Estimates, from a fitted model

ML-estimated band gap [eV]
Cu0.78In0.57Ga0.43Se2 1.27
ZnBr2O6 4.87
Zn0.94Cu0.06O 3.07
MnAg13C6O8 1.74
In1.9Sn0.1O3 3.67
C0.9Br4N0.1 2.74
Y1.2La0.8W3S12 1.84
LuAg9As4S16 1.87
CsSm1.99Sb0.01Ag3Te5 1.16
BaAg2GeS3.6Se0.4 2.05
Mo3IBr6 2.22
Zn0.3Mg2.7As2 1.78
TbTeS (Pnma) 1.04
Sc4Tl6Sn3Se14S4 1.30
SrNa2Nb2O7 3.44
Rb2In3P2Br3O9 4.27
AsNa2Rb 0.78
K2SrSe2(H2O)2 3.63
CuIn(WSe3)2 (P-31c) 0.92
Cs3Sb1.81Bi0.19Cl9 2.87
K2Hg3Te4 1.48
Si0.6Ca0.4O2 6.48
CrFeSb0.7Bi1.3O6 1.57
Cd3BaP2O 1.25